# A fitted model's guesses for possibly hypothetical materials (not simulated directly)

Bi2CoGa2P6 (#146), v_Ga^0 defect, gallium-rich environment / ML-r2SCAN+rVV10 / formation energy 1.98 eV